# A fitted model's guesses for materials that may not exist

[ML-r2SCAN shifted to the HSE06 gap + spin-orbit coupling] NbTiBi3Te9 (P21): predicted blueshift of the absorption onset from the bandgap = 0.111 eV
[ML-r2SCAN+rVV10 shifted to the HSE06 gap] Cs12RbY5Po3Se11 (R3): predicted blueshift of the absorption onset from the bandgap = 0.187 eV
[ML-r2SCAN shifted to the HSE06 gap] UNa4O5 (Cmcm): predicted blueshift of the absorption onset from the bandgap = 0.365 eV
[ML-r2SCAN shifted to the HSE06 gap + spin-orbit coupling] K4CdU3As8 (R-3m): predicted blueshift of the absorption onset from the bandgap = 0.084 eV
[ML-r2SCAN+rVV10 shifted to the HSE06 gap] MnTlSbCl6 (P312): predicted blueshift of the absorption onset from the bandgap = 0.133 eV
[ML-r2SCAN+U shifted to the HSE06 gap] CrLiGe2O6 (Fd-3m): predicted blueshift of the absorption onset from the bandgap = 0.449 eV
[ML-r2SCAN+U shifted to the HSE06 gap] MoCoHoO6 (P312) (remark: 4f levels left out): predicted blueshift of the absorption onset from the bandgap = 0.157 eV
[ML-r2SCAN shifted to the HSE06 gap + spin-orbit coupling] Bi2Ba3Te2S4 (R-3m): predicted blueshift of the absorption onset from the bandgap = 0.238 eV
[ML-r2SCAN shifted to the HSE06 gap] Hg2BaGe2O7 (Pnma): predicted blueshift of the absorption onset from the bandgap = 0.693 eV
[ML-r2SCAN+U shifted to the HSE06 gap] IrBiBa2O6 (P42/mnm): predicted blueshift of the absorption onset from the bandgap = 0.081 eV
[ML-r2SCAN+U shifted to the HSE06 gap] Na3Sc(BO3)(PO4) (P21/m): predicted blueshift of the absorption onset from the bandgap = 0.416 eV
[ML-r2SCAN+rVV10 shifted to the HSE06 gap] Ra2Be2SbAsO (I4mm): predicted blueshift of the absorption onset from the bandgap = 0.302 eV